Throughout this document, values are a machine-learned model's estimates of what the named functional would produce, not calculations or measurements. Some random noise has been added.

The predicted interfacial segregation energy for the amorphous Al0.6Nd0.4O1.5/Si(001) heterointerface hosting one Ag atom in an interstitial position (remark: an idealized interface; a learned potential made the glass), using ML-estimated r2SCAN, is about -1.2 eV.
Based on ML-estimated r2SCAN, the interface segregation energy for interstitial Ti in the interfacial region of Ca5Ge3 (relaxed from COD 1525750)/Si(110) (remark: an idealized interface) is estimated at about -0.9 eV.
For the Nb_i defect located at the Si(001)/amorphous Si0.9Ge0.1O2 boundary (remark: an idealized interface; a learned potential made the glass), we find the ML-estimated r2SCAN interface segregation energy (referenced to the dopant inside the semiconductor, negative if the best interface site attracts it) to be -1.0 eV.
Result for interstitial Ru at the interface of Si(110) with an overlayer of PdSn4 (relaxed from COD 1536196) (remark: an idealized interface), ML-estimated r2SCAN level, solute segregation energy (energy with the dopant at its preferred interface site less that with it in the semiconductor): -1.36 eV.
Note that the ML-estimated r2SCAN interface segregation energy for FeGe on Ge(001) with Cl at an interstitial site at the interface (remark: an idealized interface) is -3.2 eV.
The ML-estimated r2SCAN data give the segregation energy (negative when the best interface site is more stable than a site inside the semiconductor) for an extra Co atom between lattice sites at the boundary between Si(001) and a film of ZrW2 (remark: an idealized interface) as -2.16 eV.
The segregation energy (best interface site versus semiconductor bulk, negative values favour pile-up) that ML-estimated r2SCAN assigns to one B atom in an interstitial position at the interface that Si(001) forms with amorphous In0.9P0.1O1.6 (remark: an idealized interface; a learned potential made the glass) is about -4.4 eV.
ML-estimated r2SCAN predicts the bulk-to-interface segregation energy for an extra H atom between lattice sites at the plane of contact between Pt and Si(111) (remark: an idealized interface) to be about -1.2 eV.
The best-site segregation energy (interface minus semiconductor interior) that ML-estimated r2SCAN assigns to a single C interstitial at the MoAl5/Ge(111) interface (remark: an idealized interface) is -2.69 eV.
According to ML-estimated r2SCAN, the segregation energy (final minus initial energy as the dopant leaves the semiconductor interior for the best interface site) for YPb2 on Si(111) with W at an interstitial site at the interface (remark: an idealized interface) equals -1.08 eV.
The dopant segregation energy (best interface site relative to the semiconductor interior, negative if the interface is preferred) for interstitial Pt at the Si(001) face beneath a layer of LaPd3 (relaxed from COD 1523422) (remark: an idealized interface), according to ML-estimated r2SCAN, is -2.41 eV.
The value we adopt for the ML-estimated r2SCAN segregation energy (energy change on moving the dopant from inside the semiconductor to its most stable interface site) of a single C atom replacing Si where Cu (fcc) meets Si(001) (remark: an idealized interface) is -0.4 eV.
We report the ML-estimated r2SCAN best-site segregation energy (interface minus semiconductor interior) for the P-on-Si substitution at the interface that SiGe(110) forms with Cr3Si (remark: an idealized interface) as -1.4 eV.
Entry for Ga on the Si sublattice located at the SiGe(110)/Sc boundary (remark: an idealized interface): ML-estimated r2SCAN energy of segregation (dopant at the optimal interface site minus dopant in the semiconductor) = -0.5 eV.
Note that the ML-estimated r2SCAN solute segregation energy (energy with the dopant at its preferred interface site less that with it in the semiconductor) for the B_Si substitutional defect at the interface of Ir on Si(001) (remark: an idealized interface) is about -1.10 eV.
